{"compound": "P63/mmc Ru(0001)/Pnnm NiSb2(101) interface", "method": "ML-r²SCAN+rVV10", "remark": "this method failed a lab check", "work of separation [J/m^2]": 2.85}
{"compound": "Fm-3m TiN(100)/Pnma Sr3SiO(010) interface", "method": "ML-r²SCAN+rVV10", "remark": "this method failed a lab check", "work of separation [J/m^2]": 0.96}